Calculated results with some random noise added

- alpha-quartz silicon(IV) oxide, P<sub>Si</sub>–P<sub>Si</sub>: approximate DFT-HSE06 complex binding energy (> 0 is attractive) for (P<sub>Si</sub>–P<sub>Si</sub>)<sup>••</sup> formed from P<sub>Si</sub><sup>•</sup> + P<sub>Si</sub><sup>•</sup> -1.29 eV